ML-r2SCAN+rVV10 with HSE06 band edges gives YAlO3(100) deposited on Te(10-10) a valence-band edge of YAlO3 above that of Te of -3.06 eV.
ML-r2SCAN+rVV10 with HSE06 band edges predicts that Pbcn Rh2O3(001) on I4/mmm Rb2HgO2(001) has a valence-band edge of Rh2O3 above that of Rb2HgO2 of -0.68 eV.
ML-r2SCAN+rVV10 with HSE06 band edges gives Fm-3m PbF2(110) on P-4m2 InGaP2(100) [zincblende (110)] a valence-band edge of PbF2 above that of InGaP2 of -2.98 eV.
ML-r2SCAN+rVV10 with HSE06 band edges predicts that Ca2AsI(0001) deposited on SrNb2O6(010) has a valence-band edge of Ca2AsI above that of SrNb2O6 of 2.67 eV.
ML-r2SCAN+rVV10 with HSE06 band edges gives Pnna SnWO4(010) on Pnma GeSe(100) a valence-band edge of SnWO4 above that of GeSe of -0.72 eV.
ML-r2SCAN+rVV10 with HSE06 band edges gives FeSe2(101) deposited on GaAs(100) a valence-band edge of FeSe2 above that of GaAs of -0.26 eV.
ML-r2SCAN+rVV10 with HSE06 band edges gives R-3c TeO3(0001) on P63mc CdS(0001)A a valence-band edge of TeO3 above that of CdS of -1.86 eV.
ML-r2SCAN+rVV10 with HSE06 band edges predicts that cubic CuI(110) deposited on ZnWO4(110) has a valence-band edge of CuI above that of ZnWO4 of 3.33 eV.
ML-r2SCAN+rVV10 with HSE06 band edges predicts that Sm2O2S(01-11) deposited on CuInSe2(101) (remark: 4f levels left out) has a valence-band edge of Sm2O2S above that of CuInSe2 of -1.08 eV.
ML-r2SCAN+rVV10 with HSE06 band edges predicts that RuAl2(101) deposited on BaH2(001), lattice match 2 has a valence-band edge of RuAl2 above that of BaH2 of 3.07 eV.
ML-r2SCAN+rVV10 with HSE06 band edges predicts that PbF2(111) deposited on GeS(001) has a valence-band edge of PbF2 above that of GeS of -2.39 eV.
ML-r2SCAN+rVV10 with HSE06 band edges predicts that t-ZrO2(001) deposited on CuAlS2(110) has a valence-band edge of ZrO2 above that of CuAlS2 of -3.18 eV.
ML-r2SCAN+rVV10 with HSE06 band edges gives PbI2(0001) deposited on PbTe(110) a valence-band edge of PbI2 above that of PbTe of -1.86 eV.
ML-r2SCAN+rVV10 with HSE06 band edges gives MgO(100) deposited on rhombohedral LaAlO3(11-20) a valence-band edge of MgO above that of LaAlO3 of 0.97 eV.
ML-r2SCAN+rVV10 with HSE06 band edges predicts that BaSe(100) deposited on GaSe(0001) (P63/mmc) has a valence-band edge of BaSe above that of GaSe of 0.59 eV.
ML-r2SCAN+rVV10 with HSE06 band edges predicts that BiOF(001) deposited on ZnP2(001), lattice match 2 has a valence-band edge of BiOF above that of ZnP2 of -2.81 eV.
ML-r2SCAN+rVV10 with HSE06 band edges gives PbF2(111) deposited on ZnPtF6(01-12) a valence-band edge of PbF2 above that of ZnPtF6 of 1.36 eV.
ML-r2SCAN+rVV10 with HSE06 band edges gives R-3m TlSbTe2(10-14) on Pnma LaYO3(100) a valence-band edge of TlSbTe2 above that of LaYO3 of 2.77 eV.
ML-r2SCAN+rVV10 with HSE06 band edges predicts that cubic GeTe(100) deposited on B6As(0001) has a valence-band edge of GeTe above that of B6As of 2.14 eV.
ML-r2SCAN+rVV10 with HSE06 band edges predicts that RbBr(100) deposited on Ag2GeS3(100) has a valence-band edge of RbBr above that of Ag2GeS3 of -1.03 eV.
ML-r2SCAN+rVV10 with HSE06 band edges gives Sm2O2Se(01-11) deposited on ThO2(110), lattice match 2 (remark: 4f levels left out) a valence-band edge of Sm2O2Se above that of ThO2 of 2.07 eV.
ML-r2SCAN+rVV10 with HSE06 band edges predicts that hexagonal BN(0001) deposited on Cu2ZnGeTe4(001) has a valence-band edge of BN above that of Cu2ZnGeTe4 of -1.86 eV.
ML-r2SCAN+rVV10 with HSE06 band edges gives CdF2(110) deposited on SrO(100) a valence-band edge of CdF2 above that of SrO of -2.98 eV.
ML-r2SCAN+rVV10 with HSE06 band edges predicts that AgLaOS(102) deposited on RbH(110), lattice match 2 has a valence-band edge of AgLaOS above that of RbH of 0.68 eV.
ML-r2SCAN+rVV10 with HSE06 band edges gives hexagonal CuI(10-10) deposited on Ge2Sb2Te5(0001) a valence-band edge of CuI above that of Ge2Sb2Te5 of -0.29 eV.
ML-r2SCAN+rVV10 with HSE06 band edges predicts that FeSi(110) deposited on CaF2(110) has a valence-band edge of FeSi above that of CaF2 of 5.04 eV.
ML-r2SCAN+rVV10 with HSE06 band edges gives YPO4(100) deposited on BaZnOS(110) a valence-band edge of YPO4 above that of BaZnOS of -3.04 eV.
ML-r2SCAN+rVV10 with HSE06 band edges gives ZnGeN2(100) deposited on InAs(111)A a valence-band edge of ZnGeN2 above that of InAs of -1.40 eV.
ML-r2SCAN+rVV10 with HSE06 band edges gives MgGeAs2(001) deposited on Cs2O(10-14) a valence-band edge of MgGeAs2 above that of Cs2O of 0.02 eV.
ML-r2SCAN+rVV10 with HSE06 band edges predicts that SiC2N4(100) deposited on CsF(100) has a valence-band edge of SiC2N4 above that of CsF of 0.05 eV.
ML-r2SCAN+rVV10 with HSE06 band edges predicts that Pnma CaZrO3(001) on Fd-3m C(111) has a valence-band edge of CaZrO3 above that of C of -2.18 eV.
ML-r2SCAN+rVV10 with HSE06 band edges gives AlGaN2(110) [wurtzite (10-10)] deposited on BaAgSb(0001) a valence-band edge of AlGaN2 above that of BaAgSb of -3.65 eV.